Estimates for ideal, clean interfaces

## Fm3̄m Cu(100) on P6₃/mmc Zr₂N₂S(0001)
ML-estimated r²SCAN+rVV10 results
remark: this method failed a lab check: work of separation
work of separation: 1.75 J/m²

## F4̄3m AlP(111)A on F4̄3m ZnS(111)A
ML-estimated r²SCAN+rVV10 results
work of separation: 1.25 J/m²

## P-3m1 Ta2C(01-11) on P63mc InN(11-20)
ML-estimated r²SCAN+rVV10 results
remark: this method failed a lab check: work of separation
work of separation: 3.03 J/m²

## Fm-3m InTe(111) on Fd-3m MgCu2(111)
ML-estimated r²SCAN+rVV10 results
work of separation: 1.65 J/m²

## Si-terminated V₃Si(111)–Pd(111) interface
ML-estimated r²SCAN+rVV10 results
remark: this method has passed no lab check, and failed one on pairs that react
work of separation: 4.49 J/m²

## Pnma IrGe(001) on P21/c MoO2(10-1)
ML-estimated r²SCAN+rVV10 results
work of separation: 1.07 J/m²

## I4̄2m V₃S(110) on I4/mmm Pt₂Si(112)
ML-estimated r²SCAN+rVV10 results
work of separation: 2.96 J/m²

## Fm-3m Cu(110) on R-3m KLuS2(10-14)
ML-estimated r²SCAN+rVV10 results
remark: this method failed a lab check: work of separation
work of separation: 0.93 J/m²

## C2/m TiO(201) on P63/mmc BN(0001)
ML-estimated r²SCAN+rVV10 results
remark: this method failed a lab check: work of separation
work of separation: 0.5 J/m²

## Fd-3m LuIr2(100) on Pm-3n W(100)
ML-estimated r²SCAN+rVV10 results
work of separation: 5.87 J/m²

## P63/mmc CuS(0001) on Pnma MoO3(100)
ML-estimated r²SCAN+rVV10 results
remark: this method failed a lab check: work of separation
work of separation: 0.74 J/m²

## Pnma Ir₂Si(001) on P6/mmm ThNi₂(101̄1)
ML-estimated r²SCAN+rVV10 results
work of separation: 4.09 J/m²

## Pm3̄m ZrIr₃(100) on P3̄m1 La₂O₃(0001)
ML-estimated r²SCAN+rVV10 results
remark: this method failed a lab check: work of separation
work of separation: 1.69 J/m²

## I4/m Nb₅Te₄(100) on P3̄m1 Zr₅Te₆(112̄0)
ML-estimated r²SCAN+rVV10 results
work of separation: 0.52 J/m²

## Fd3̄m YNi₂(110) on Pm3̄m MgAu(110)
ML-estimated r²SCAN+rVV10 results
work of separation: 2.61 J/m²

## I4̄ Zr₃Te(110) on Pm3̄m YbPd(110)
ML-estimated r²SCAN+rVV10 results
work of separation: 2.79 J/m²

## LaScO₃(001)–Zr(0001) interface
ML-estimated r²SCAN+rVV10 results
remark: this method failed a lab check: a work of adhesion's change between two substrates
work of separation: 2.14 J/m²

## P6/mmm TiB₂(101̄1) on I4₁/amd Sn(101)
ML-estimated r²SCAN+rVV10 results
work of separation: 1.96 J/m²

## C-terminated Ti₃AlC(111)–Na(110) interface
ML-estimated r²SCAN+rVV10 results
remark: this method has passed no lab check, and failed one on pairs that react
work of separation: 1.48 J/m²

## Pm-3m LuMg(110) on R-3c LaAlO3(11-20)
ML-estimated r²SCAN+rVV10 results
remark: this method failed a lab check: work of separation
work of separation: 2.54 J/m²

## Pm3̄m YMg(100) on Im3̄m Fe(110)
ML-estimated r²SCAN+rVV10 results
work of separation: 3.16 J/m²

## Fm3̄m Pb(111) on C2/m BaBiO₃(101̄)
ML-estimated r²SCAN+rVV10 results
remark: this method failed a lab check: work of separation
work of separation: 1.19 J/m²

## P42/nmc Nb4O5(100) on P-3m1 PtSe2(0001)
ML-estimated r²SCAN+rVV10 results
work of separation: 1.63 J/m²

## Pm3̄m CsPbBr₃(110) on F4̄3m LiZnN(100)
ML-estimated r²SCAN+rVV10 results
work of separation: 0.45 J/m²